{"compound": "(21-30) hexagonal titanium(II) selenide surface", "space_group": "P-6m2, no. 187", "method": "ML-r2SCAN+rVV10", "surface energy [J/m2]": 1.64}